Estimates for ideal, clean interfaces

Pt(111)/Pd3Sn(111); ML-predicted r2SCAN+rVV10; separation work 3.71 J/m^2
Ta2GaC(0001)/Pd7Se2(10-1); ML-predicted r2SCAN+rVV10; separation work 4.66 J/m^2
LaSb(100)/Re(0001); ML-predicted r2SCAN+rVV10; separation work 2.39 J/m^2
CsPbF3(100)/Ba4Sb2O(001); ML-predicted r2SCAN+rVV10; separation work 0.61 J/m^2
CoB(210)/cubic ZnS(100); ML-predicted r2SCAN+rVV10 (remark: this method failed a lab check: work of separation); separation work 1.34 J/m^2
PtIn2(110)/Ti5Si4(101); ML-predicted r2SCAN+rVV10; separation work 2.5 J/m^2
Ni5Ge3(100)/Na2S(110); ML-predicted r2SCAN+rVV10 (remark: this method failed a lab check: work of separation); separation work 1.16 J/m^2
Ta(110)/NbB2(0001); ML-predicted r2SCAN+rVV10; separation work 6.5 J/m^2
LaMg3(100)/TaON(100); ML-predicted r2SCAN+rVV10 (remark: this method failed a lab check: work of separation); separation work 2.33 J/m^2
P4/nmm PaAs2(001) on I-42m Cu2ZnGeSe4(001); ML-predicted r2SCAN+rVV10 (remark: this method failed a lab check: work of separation); separation work 1.18 J/m^2
HoTl(100)/IrO2(100); ML-predicted r2SCAN+rVV10; separation work 5.62 J/m^2
Ag2SeO4(111)/MgCN2(01-12); ML-predicted r2SCAN+rVV10; separation work 0.66 J/m^2